Estimated by a model fitted to DFT

Crystal, Theory, Remark, Work of separation [J/m²]
Mg2Ge(111) with a NaHoS2(10-11) overlayer, ML-r²SCAN+rVV10, -, 0.7
TaP(001) with a Ti3AlC(100) overlayer, ML-r²SCAN+rVV10, -, 4.4
KNO3(11-20) with a GaSe(0001) (P6_3/mmc) overlayer, ML-r²SCAN+rVV10, -, 0.2
ScSi(010) with a Hf2Si(101) overlayer, ML-r²SCAN+rVV10, -, 2.2
Cmcm YGe3(010) on Pbam Ru5Si3(100), ML-r²SCAN+rVV10, -, 3.8
RbHoO2(10-14) with a CuGaS2(110) overlayer, ML-r²SCAN+rVV10, -, 0.6
Fd-3m YIr2(110) on Pa-3 SrN2O6(110), ML-r²SCAN+rVV10, this method failed a lab check: work of separation, 1.7
CuMnAs(001) with a Mo2B(211) overlayer, ML-r²SCAN+rVV10, -, 3.8
NiS(11-20) with a hexagonal NbN(10-10) overlayer, ML-r²SCAN+rVV10, -, 0.9
P63/mmc Re(10-10) on Fm-3m TbTe(100), ML-r²SCAN+rVV10, -, 2.4
RbNdSe2(10-14) with a BiInO3(010) overlayer, ML-r²SCAN+rVV10, -, 0.8
monoclinic MoO2(100) with a V(110) overlayer, ML-r²SCAN+rVV10, -, 4.1